Learned estimates of DFT results for real and hypothetical materials (not simulated directly)

an ML model of a dielectric-dependent hybrid+SOC predicts that the BiScO$_3$/BaZrO$_3$ heterojunction, coherently strained to (001)-oriented PbHfO$_3$ (remark: this method failed a lab check) has a conduction band discontinuity ΔE$_c$ (positive if higher in BaZrO$_3$) of 0.92 eV.
an ML model of a dielectric-dependent hybrid+SOC predicts that the β-(Al$_{0.625}$Ga$_{0.375}$)$_2$O$_3$/β-(Al$_{0.25}$Ga$_{0.75}$)$_2$O$_3$ heterojunction, coherently strained to (001)-oriented β-Ga$_2$O$_3$ (remark: this method failed a lab check) has a conduction band discontinuity ΔE$_c$ (positive if higher in β-Al$_{0.5}$Ga$_{1.5}$O$_3$) of -0.72 eV.
an ML model of a dielectric-dependent hybrid+SOC gives the β-(Al$_{0.25}$Ga$_{0.75}$)$_2$O$_3$/β-(Al$_{0.625}$Ga$_{0.375}$)$_2$O$_3$ heterojunction, coherently strained to ($\bar{2}$01)-oriented β-AlScO$_3$ (remark: this method failed a lab check) a conduction band discontinuity ΔE$_c$ (positive if higher in β-Al$_{1.25}$Ga$_{0.75}$O$_3$) of 0.77 eV.
an ML model of a dielectric-dependent hybrid+SOC predicts that the Ba$_{0.5}$Sr$_{0.5}$ZrO$_3$/SrZr$_{0.25}$Sn$_{0.75}$O$_3$ heterojunction, coherently strained to (001)-oriented YLuO$_3$ (remark: this method failed a lab check) has a conduction band discontinuity ΔE$_c$ (positive if higher in SrZr$_{0.25}$Sn$_{0.75}$O$_3$) of -0.32 eV.
an ML model of a dielectric-dependent hybrid+SOC gives the LaGaO$_3$/CaSnO$_3$ heterojunction, coherently strained to (001)-oriented PbTiO$_3$ (remark: this method failed a lab check) a conduction band discontinuity ΔE$_c$ (positive if higher in CaSnO$_3$) of -1.38 eV.
an ML model of a dielectric-dependent hybrid+SOC gives the β-Al$_{1.25}$In$_{0.25}$Ga$_{0.5}$O$_3$/β-(Al$_{0.75}$Ga$_{0.25}$)$_2$O$_3$ heterojunction, coherently strained to (001)-oriented β-Al$_{0.5}$Ga$_{1.5}$O$_3$ (remark: this method failed a lab check) a conduction band discontinuity ΔE$_c$ (positive if higher in β-Al$_{1.5}$Ga$_{0.5}$O$_3$) of 0.65 eV.
an ML model of a dielectric-dependent hybrid+SOC predicts that the K$_{0.5}$Ag$_{0.5}$NbO$_3$/K$_{0.5}$Ag$_{0.5}$SbO$_3$ heterojunction, coherently strained to (001)-oriented KTa$_{0.5}$Sb$_{0.5}$O$_3$ (remark: this method failed a lab check) has a conduction band discontinuity ΔE$_c$ (positive if higher in K$_{0.5}$Ag$_{0.5}$SbO$_3$) of -1.47 eV.
an ML model of a dielectric-dependent hybrid+SOC gives the Ba$_{0.5}$Sr$_{0.5}$TiO$_3$/SrHfO$_3$ heterojunction, coherently strained to (001)-oriented KTaO$_3$ (remark: this method failed a lab check) a conduction band discontinuity ΔE$_c$ (positive if higher in SrHfO$_3$) of 2.32 eV.
an ML model of a dielectric-dependent hybrid+SOC gives the Ca$_{0.5}$Pb$_{0.5}$HfO$_3$/Y$_{0.5}$Bi$_{0.5}$Sc$_{0.75}$Lu$_{0.25}$O$_3$ heterojunction, coherently strained to (001)-oriented PbHf$_{0.25}$Ti$_{0.75}$O$_3$ (remark: this method failed a lab check) a conduction band discontinuity ΔE$_c$ (positive if higher in Y$_{0.5}$Bi$_{0.5}$Sc$_{0.75}$Lu$_{0.25}$O$_3$) of -0.28 eV.
an ML model of a dielectric-dependent hybrid+SOC predicts that the β-(Al$_{0.75}$Ga$_{0.25}$)$_2$O$_3$/β-Al$_{0.5}$In$_{0.5}$GaO$_3$ heterojunction, coherently strained to (001)-oriented β-Ga$_2$O$_3$ (remark: this method failed a lab check) has a conduction band discontinuity ΔE$_c$ (positive if higher in β-Al$_{0.5}$In$_{0.5}$GaO$_3$) of -1.29 eV.
an ML model of a dielectric-dependent hybrid+SOC gives the β-(Al$_{0.75}$In$_{0.25}$)$_2$O$_3$/β-(In$_{0.125}$Ga$_{0.875}$)$_2$O$_3$ heterojunction, coherently strained to (010)-oriented β-Ga$_2$O$_3$ (remark: this method failed a lab check) a conduction band discontinuity ΔE$_c$ (positive if higher in β-In$_{0.25}$Ga$_{1.75}$O$_3$) of -1.05 eV.
an ML model of a dielectric-dependent hybrid+SOC predicts that the PbSn$_{0.75}$Ti$_{0.25}$O$_3$/SrZrO$_3$ heterojunction, coherently strained to (001)-oriented SrTiO$_3$ (remark: this method failed a lab check) has a conduction band discontinuity ΔE$_c$ (positive if higher in SrZrO$_3$) of 1.50 eV.
an ML model of a dielectric-dependent hybrid+SOC predicts that β-Al0.5Ga1.5O3/β-Al0.5In0.25Ga1.25O3 on β-Al0.25In0.25Ga1.5O3(001) (remark: this method failed a lab check) has a conduction band discontinuity ΔE$_c$ (positive if higher in β-Al$_{0.5}$In$_{0.25}$Ga$_{1.25}$O$_3$) of -0.15 eV.
an ML model of a dielectric-dependent hybrid+SOC predicts that the YScO$_3$/La$_{0.5}$Y$_{0.5}$ScO$_3$ heterojunction, coherently strained to (001)-oriented BiScO$_3$ (remark: this method failed a lab check) has a conduction band discontinuity ΔE$_c$ (positive if higher in La$_{0.5}$Y$_{0.5}$ScO$_3$) of -0.28 eV.
an ML model of a dielectric-dependent hybrid+SOC gives the β-Ga$_2$O$_3$/β-(Al$_{0.125}$Ga$_{0.875}$)$_2$O$_3$ heterojunction, coherently strained to (001)-oriented β-Al$_{0.5}$Ga$_{1.5}$O$_3$ (remark: this method failed a lab check) a conduction band discontinuity ΔE$_c$ (positive if higher in β-Al$_{0.25}$Ga$_{1.75}$O$_3$) of 0.20 eV.
an ML model of a dielectric-dependent hybrid+SOC predicts that KTaO3/AgNbO3 on KSbO3(001) (remark: this method failed a lab check) has a conduction band discontinuity ΔE$_c$ (positive if higher in AgNbO$_3$) of -0.61 eV.